Estimates, from a fitted model

For each compound: ML-estimated high-frequency permittivity; ML-estimated band gap [electron volts]
TbNdO3: 4.21 5.0
Zn3Gd6Cs2O13: 4.05 4.6
MgGeP2: 8.2 2.1
Ga0.9In0.1P: 9.1 2.2
SnZn2O3: 5.1 2.5
GaTlO2: 4.57 3.2
Hf0.9In0.1O1.9: 4.31 5.6
Ca2.55Y1.45Bi3: 13.2 0.22
B0.0512Al0.5888In0.13Ga0.23N: 4.59 4.1
CeH0.92Br1.9Cl0.1: 3.68 3.0
IrK4O4: 3.45 1.0
RhMn7Se12: 12.5 0.9
Mg0.99Fe0.01O: 2.95 5.9
PdSe1.6Te0.4: 16.2 0.52
MnF: 3.55 4.1
SnNCl: 4.60 2.5
Al0.23In0.018Zn0.002Ga0.75N: 4.84 3.7
ZnCs5Br7: 2.69 5.6
KAgC2S2: 3.99 2.9
CoPb3Nb2O9: 6.0 2.3
ordered Ca0.25Ba0.75TiO3: 5.3 3.4
Ge2Sb2Te4S: 32.2 0.65
BeCu3F13Rb3Sr: 2.16 3.6
Ti2SO5Cl4: 3.22 3.0
Fe2S3O8: 3.07 3.2
PdBa2Se3: 6.8 1.0
SbH3: 4.32 4.2
Sn0.98Pd0.02O2: 4.00 3.7
MnAsS: 11.1 1.2
Ga4GeSe8: 6.9 2.2
BiSb3O6: 5.3 2.9
KSc(NH2)4: 2.73 4.0